Estimates, from a fitted model

For each compound: ML-estimated average volume per atom [Å³]; ML-estimated thermal conductivity [W/(m K)]
AlCaHGe is 18.08, 4.3
LaO(ClO3) is 14.99, 2.3
Mn₅Al₀.₇P₀.₃B₂ [I4/mcm] is 10.37, 7.6
ordered Cs₀.₅K₀.₅I is 48.4, 1.1
BaCo₂ is 20.5, 8
Mn1.071Ag0.02Zn0.009Te0.97Se0.03 is 26.4, 1.8
KBH₈In₆O₄ is 15.42, 1.4
RbBi(SO₄)₂ is 14.48, 1.3
SrLiC₃P₃O₃ is 16.21, 2.1
RbTmGeS₄ is 25.8, 1.2
KHoH₉C₂N is 10.77, 1.6
AgLaS2O8 is 13.02, 1.4
Bi4P4H12N2O19 is 11.04, 1.1
Li2H4WS6 [Pbca] is 18.67, 1.7
Ag₂Cr₂VHO₁₀ is 12.84, 1.0
MgSc₃AgO₈ is 11.29, 4.0